Neither calculated nor measured, every value below is a machine-learned model's estimate of what the named method would find. Some random noise has been added.

If ML-HSE06 is used for the Cd_Si substitutional defect and vanadium on the Si sublattice in adjacent positions in the silicon lattice, the resulting neutral-pair binding energy is 1.5 eV.
Checked the ML-HSE06 pairwise binding energy for a complex of an empty Si lattice site and a single Fe atom replacing Si at nearest-neighbour separation in SiGe (F-43m) (remark: all defects neutral) and got 1.0 eV.
If ML-r2SCAN is used for a single As atom replacing Si at the junction of amorphous Sc0.9Al0.1O1.5 and Si(001) (remark: an idealized interface; a learned potential made the glass), the resulting dopant segregation energy (best interface site relative to the semiconductor interior, negative if the interface is preferred) is about -0.3 eV.
Turning to Mo(110) on Ti-ended tetragonal perovskite-type PbTiO3(100) with 10.7 atoms/nm² of H trapped beneath the film (remark: this method failed a lab check: a work of adhesion's change between two substrates), the ML-r2SCAN+rVV10 work of adhesion (energy per area to part the interface into relaxed surfaces, leaving the impurity where the energy is lower) amounts to about 0.6 J/m2.
For the segregation energy per dopant atom for an interstitial Cr atom at the boundary between Si(111) and a film of Yb3Ge5 (remark: an idealized interface), the ML-r2SCAN value is -1.1 eV.
With the ML-r2SCAN functional, the separation energy per unit area (after relaxation, impurity kept on the side that minimizes the energy) for the Ta(110)/rhombohedral trifluoride-type AlF3(10-10) interface after the addition of 5.0e14 atoms/cm² of H (remark: not checked against measurements) works out to 0.7 J/m².
The defect-pair binding energy (all species neutral, positive for attraction) obtained with ML-HSE06 for Re at a site normally held by Si immediately neighbouring Na occupying one Si site in silicon is 1.7 eV.
With the ML-HSE06 functional, the defect binding energy (pair and separate parts all uncharged, positive means bound) for Mo on a host lattice site and the Au_i defect in adjacent positions in the Si (Fd-3m) lattice works out to about 3.2 eV.
Checked the ML-HSE06 binding energy (energy released when two neutral defects form a neutral pair) for the 1NN complex of an extra Cl atom between lattice sites with F occupying one O site in Al2O3 (R-3c) and got 6.30 eV.
If you need the pair binding energy for Se at a site normally held by Si and one Ba atom in place of a host Ge atom in adjacent positions in the SiGe lattice (remark: all defects neutral), ML-HSE06 gives 3.1 eV.
With exchange and correlation described by ML-HSE06, the binding energy for a complex of the Sc_i defect and an empty Te lattice site at nearest-neighbour separation in ZnTe (remark: all defects neutral) is about 1.21 eV.
